ML estimates for real and hypothetical materials (not calculations)

Calculations on melt-quenched amorphous (SnO₂)₀.₆₀₃(In₂O₃)₀.₁₁₇(SiO₂)₀.₁₇₉(WO₃)₀.₁₀₁ with ML-r²SCAN with HSE06's shift (remark: a learned potential made the glass; this method failed a lab check) yield an estimated Eg (Tauc) of 3.15 eV.